Task: estimate the ML-r2SCAN with HSE06's shift result for a-In–Ga–Sn–O (25.5 at.% In, 10.2 at.% Ga, 3.5 at.% Sn and 60.7 at.% O) (remark: a learned potential made the glass; this method failed a lab check).
Answer: refractive index at 633 nm 2.08

Q: What does ML-r2SCAN with HSE06's shift give for a-ZrSiCH (atomic ratio Zr:Si:C:H = 26:48:14:12, 2.388 g/cc) (remark: a learned potential made the glass; this method failed a lab check)?
A: The refractive index at 633 nm is 3.2.

Q: What does ML-r2SCAN with HSE06's shift give for amorphous Si79B21 oxynitride with 57% N (remark: a learned potential made the glass; this method failed a lab check)?
A: The refractive index at 633 nm is 1.78.

Task: estimate the ML-r2SCAN with HSE06's shift result for amorphous Sn77Mo14Ba9 oxide (remark: a learned potential made the glass; this method failed a lab check).
Answer: refractive index at 633 nm 2.03

Task: estimate the ML-r2SCAN with HSE06's shift result for a-Y–Zr–Si–O (30.8 at.% Y, 4.2 at.% Zr, 3.5 at.% Si and 61.5 at.% O) (remark: a learned potential made the glass; this method failed a lab check).
Answer: refractive index at 633 nm 1.97

Task: estimate the ML-r2SCAN with HSE06's shift result for amorphous Ti62Se38 oxide (remark: a learned potential made the glass; this method failed a lab check).
Answer: refractive index at 633 nm 2.19

Q: What does ML-r2SCAN with HSE06's shift give for a-Ta–Si–Hf–W–O (11.7 at.% Ta, 6.9 at.% Si, 6.9 at.% Hf, 4.5 at.% W and 70.1 at.% O) (remark: a learned potential made the glass; this method failed a lab check)?
A: The refractive index at 633 nm is 1.90.

Q: What does ML-r2SCAN with HSE06's shift give for amorphous Ta58Te22Nb14Zn6 oxide (remark: a learned potential made the glass; this method failed a lab check)?
A: The refractive index at 633 nm is 2.12.

Q: What does ML-r2SCAN with HSE06's shift give for a-Ge–Ba–Al–O (26.5 at.% Ge, 5.4 at.% Ba, 3.9 at.% Al and 64.2 at.% O) (remark: a learned potential made the glass; this method failed a lab check)?
A: The refractive index at 633 nm is 1.71.

Task: estimate the ML-r2SCAN with HSE06's shift result for a-Hf–Ta–La–O (15.4 at.% Hf, 10.2 at.% Ta, 7.2 at.% La and 67.2 at.% O) (remark: a learned potential made the glass; this method failed a lab check).
Answer: refractive index at 633 nm 2.09

Q: What does ML-r2SCAN with HSE06's shift give for a-Si–P–Al–O–N (23 at.% Si, 7 at.% P, 3.3 at.% Al, 62.6 at.% O and 4 at.% N) (remark: a learned potential made the glass; this method failed a lab check)?
A: The refractive index at 633 nm is 1.51.

Q: What does ML-r2SCAN with HSE06's shift give for a-Mg–Sr–W–O–N (25.4 at.% Mg, 13.9 at.% Sr, 6.9 at.% W, 41.4 at.% O and 12.4 at.% N) (remark: a learned potential made the glass; this method failed a lab check)?
A: The refractive index at 633 nm is 1.91.

Q: What does ML-r2SCAN with HSE06's shift give for a-Hf–Al–W–O (21.4 at.% Hf, 5.5 at.% Al, 5.5 at.% W and 67.6 at.% O) (remark: a learned potential made the glass; this method failed a lab check)?
A: The refractive index at 633 nm is 2.02.

Q: What does ML-r2SCAN with HSE06's shift give for a-Lu–Te–Zn–O–N (23 at.% Lu, 14.8 at.% Te, 5.7 at.% Zn, 30 at.% O and 26.6 at.% N) (remark: a learned potential made the glass; this method failed a lab check)?
A: The refractive index at 633 nm is 2.37.

Q: What does ML-r2SCAN with HSE06's shift give for a-Y–Si–O (33 at.% Y, 5.8 at.% Si and 61.2 at.% O) (remark: a learned potential made the glass; this method failed a lab check)?
A: The refractive index at 633 nm is 1.93.

Q: What does ML-r2SCAN with HSE06's shift give for amorphous Si54Ge30P16 oxide (remark: a learned potential made the glass; this method failed a lab check)?
A: The refractive index at 633 nm is 1.52.

Q: What does ML-r2SCAN with HSE06's shift give for a-Si–Ti–Al–O (21.8 at.% Si, 7.8 at.% Ti, 4.4 at.% Al and 65.9 at.% O) (remark: a learned potential made the glass; this method failed a lab check)?
A: The refractive index at 633 nm is 1.63.

Task: estimate the ML-r2SCAN with HSE06's shift result for amorphous Mo₃Hf₂ alloy (2.188 g/cc) (remark: a learned potential made the glass; this method failed a lab check).
Answer: refractive index at 633 nm 2.54

Task: estimate the ML-r2SCAN with HSE06's shift result for a-Si–Al–P–O (25.6 at.% Si, 6.5 at.% Al, 2 at.% P and 65.9 at.% O) (remark: a learned potential made the glass; this method failed a lab check).
Answer: refractive index at 633 nm 1.48

Task: estimate the ML-r2SCAN with HSE06's shift result for a-W–Al–B–Ba–O–N (19.6 at.% W, 8 at.% Al, 4.9 at.% B, 2.4 at.% Ba, 33.8 at.% O and 31.2 at.% N) (remark: a learned potential made the glass; this method failed a lab check).
Answer: refractive index at 633 nm 2.23

Q: What does ML-r2SCAN with HSE06's shift give for a-Ta–Nb–O (21.1 at.% Ta, 7.4 at.% Nb and 71.4 at.% O) (remark: a learned potential made the glass; this method failed a lab check)?
A: The refractive index at 633 nm is 2.12.

Task: estimate the ML-r2SCAN with HSE06's shift result for a-La–Al–O (25.6 at.% La, 14.4 at.% Al and 60 at.% O) (remark: a learned potential made the glass; this method failed a lab check).
Answer: refractive index at 633 nm 1.95

Task: estimate the ML-r2SCAN with HSE06's shift result for a-SiOH (atomic ratio Si:O:H = 63:14:23, 2.176 g/cc) (remark: a learned potential made the glass; this method failed a lab check).
Answer: refractive index at 633 nm 3.3

Q: What does ML-r2SCAN with HSE06's shift give for a-Si–Sr–Ti–O–N (26.9 at.% Si, 8 at.% Sr, 7.1 at.% Ti, 22 at.% O and 36 at.% N) (remark: a learned potential made the glass; this method failed a lab check)?
A: The refractive index at 633 nm is 2.03.